ML estimates (not first-principles results).

Within an ML model of the study of adsorption in HSE06+D4 (starting from r2SCAN's structures), the (130) Ca6Tl5 surface (Immm, orthorhombic) is found to have a HSE06-D4 Ead of F of -2.94 eV.
Within ML-r2SCAN+rVV10, amorphous Sb45As6Ge10Se39 (remark: a learned potential made the glass) is found to have a mass per unit volume of 5.39 g/cc.
Within ML-r2SCAN+rVV10 with HSE06 band edges, the In_{Al} defect in InAl2P3 (Cc, monoclinic) (Δμ at the growth limit of lowest defect ΔHf) (remark: further charges may be stable) is found to have a defect formation enthalpy with the Fermi energy at midgap of 0.09 eV.
Within ML-r2SCAN+rVV10, Mo (110) on KMgF3 (110) (remark: this method failed a lab check) is found to have a reversible work per unit area to separate the interface into two free surfaces of 0.77 J/m².
CuPd(110) on ThO2(110) (fluorite structure) was studied in ML-r2SCAN+rVV10 (remark: this method failed a lab check), where its reversible work per unit area to separate the interface into two free surfaces equals 1.24 J/m².
The S_{Be} defect in Hg3BeS4 (P31, trigonal) was studied in ML-r2SCAN with HSE06 band edges (remark: further charges may be stable), where its E(+/0) - E_VBM equals 0.81 eV.
Within ML-r2SCAN+rVV10, Na (110) on CaMoO4 (001) (remark: this method failed a lab check) is found to have a reversible work per unit area to separate the interface into two free surfaces of 0.64 J/m².
The (11-26) surface of Mn3TiS6 (R-3) was studied in ML-r2SCAN+rVV10, where its workfunction equals 5.40 eV.
Within ML-r2SCAN with HSE06 band edges, MoPt2Si3 deposited on Si (001) (remark: this method failed a lab check) is found to have a φBn of 0.70 eV.
Within ML-HSE06 hybrid DFT, Sr2GeN2 (Cmce) is found to have an estimated energy gap of 0.00 eV.
Within ML-r2SCAN meta-GGA, the interface between crystalline Hf3AlN4 and Al2O3, with 7 O/nm² at the interface (remark: a learned potential made the glass; this method failed a lab check) is found to have an effective work function (EWF) of 4.35 eV.
Within ML-DD-RSH-CAM, Ca3GaN3 (P21/c, monoclinic) is found to have an estimated energy gap of 3.80 eV.